Q: What does ML-HSEsol give for Ca₂LaScGa₂O₈ [Pm, no. 6]?
A: The estimated band gap is 5.48 eV.

Task: estimate the ML-r²SCAN on a learned potential's paths result for Cu migration by the interstitial mechanism in ScCu2Al [Pbcn] (path: the easiest).
Answer: migration barrier 0.19 eV

Task: estimate the ML-HSE06 on a learned potential's paths result for antimony hopping between interstitial positions in Sr₂BeSb₂ [Ibam, no. 72] (path: the easiest).
Answer: migration barrier 0.48 eV

Task: estimate the ML-DFT-r2SCAN result for RhPb deposited on AlAs (001).
Answer: interface energy 0.57 J/m²

Task: estimate the ML-r²SCAN+rVV10 result for the (30-31) surface of LiYbPb [P-6m2].
Answer: work function 3.46 eV

Q: What does ML-r²SCAN+rVV10 give for single-layer WS₂ in contact with VN (100)?
A: The unrelaxed work of separation is 0.57 J/m².

Q: What does ML-DFT-r2SCAN give for C2H3InO5 [I-42d]?
A: The bulk modulus is 35.7 GPa.

Task: estimate the ML-DFT-r2SCAN result for Zr₂Ti₃ [Fdd2, no. 43].
Answer: plasma frequency 2.18 eV

Q: What does ML-r²SCAN with HSE06 band edges give for YIr deposited on 4H-SiC (0001) (remark: this method failed a lab check)?
A: The electron barrier is 1.34 eV.

Q: What does ML-r²SCAN+rVV10 give for Ta₀.₆₆Ti₀.₂₇Nb₀.₀₇O₂.₃₇ glass (remark: a learned potential made the glass)?
A: The formation energy is -3.08 eV/atom.

Task: estimate the ML-DD-RSH-CAM result for an oxygen vacancy (V(O)) in ZrCO₄ [P1̄, no. 2] (remark: further charges may be stable).
Answer: transition level above valence band (+1/0) 4.46 eV

Q: What does ML-DFT-r2SCAN give for Ni₁₂CuSn₃ [P4/mmm, no. 123]?
A: The energy of formation is -0.07 eV/atom.

Task: estimate the ML-r²SCAN+rVV10 result for Sn₀.₃₉Ge₀.₃₂Zn₀.₂₉O₁.₇₁ glass (remark: a learned potential made the glass).
Answer: formation energy -1.70 eV/atom

Task: estimate the ML-r²SCAN+U+rVV10 result for K₉Na₃Fe₂Cl₁₂F₄ [Fm3̄m, no. 225].
Answer: energy of formation -2.24 eV/atom

Task: estimate the ML model of a dielectric-dependent hybrid+SOC result for the junction between Sr₀.₅Pb₀.₅Zr₀.₂₅Sn₀.₇₅O₃ and Ba₀.₅Pb₀.₅Sn₀.₂₅Ti₀.₇₅O₃, pseudomorphic on KNbO₃(001) (remark: this method failed a lab check).
Answer: hole barrier from the first layer into the second 0.01 eV

Task: estimate the ML-DFT-HSE06 result for Ba6Ti4NbMo4O24 [P-31m].
Answer: estimated band gap 0.48 eV

Task: estimate the ML-DFT-r2SCAN result for strontium silicon scandium oxynitride glass (Si/(Sr+Si+Sc) = 0.38, Sc/(Sr+Si+Sc) = 0.12, N/(N+O) = 0.32) (remark: a learned potential made the glass).
Answer: estimated gap with tail states 2.67 eV

Q: What does ML-r²SCAN+rVV10 give for a neutral selenium vacancy (V(Se)) in Ca₄As₂Se [Pnma, no. 62] (μ_Se at the Se-rich limit)?
A: The defect formation energy is 5.10 eV.

Task: estimate the ML-DFT-r2SCAN result for Mg2Ti6MnGa3WN6 [P4mm].
Answer: plasma frequency 2.96 eV

Q: What does ML-HSE06+SOC give for the junction between AlSb and MgS₁₋ₓTeₓ (x = 0.4375), pseudomorphic on Al₀.₈₁₂₅Ga₀.₁₈₇₅Sb(001) (remark: this method failed a lab check)?
A: The hole barrier from the first layer into the second is 1.39 eV.

Task: estimate the ML-DFT-r2SCAN result for Ba₉Ge₆Te₃As₁₄ [P1, no. 1].
Answer: electronic permittivity by r2SCAN 9.8

Q: What does ML-DFT-r2SCAN give for Be₇Ga₂SiN₈ [I4̄, no. 82]?
A: The static permittivity is 9.4.

Task: estimate the ML-DFT-r2SCAN result for Pt₇Cu deposited on AlN (0001).
Answer: interface energy 1.49 J/m²

Q: What does ML-r²SCAN+rVV10 with HSE06 band edges give for trigonal SnS₂ (0001) grown on trigonal CaCd₂P₂ (0001)?
A: The valence offset (film less substrate) is -1.92 eV.